monolayer WSe2 on W(100) by ML-r²SCAN+rVV10 with HSE06 band edges (remark: this method failed a lab check) => ΦBn 0.70 eV